(331) Fe15MoB16 surface [C2]
functional: ML-r2SCAN
surface energy σ: 2.4 J m-2

(111) SrAg2Au10 surface [Fmmm]
functional: ML-r2SCAN
surface energy σ: 0.9 J m-2

(10-10) LaCo2Ga9 surface [P6/mmm]
functional: ML-r2SCAN
surface energy σ: 1.0 J m-2

(221) Sc3TiN3 surface [Cm]
functional: ML-r2SCAN
surface energy σ: 1.5 J m-2